ML-r2SCAN+rVV10 with HSE06 band edges gives monolayer ZrNCl on Ag(111) (remark: this method failed a lab check) an electron barrier of 0.12 eV.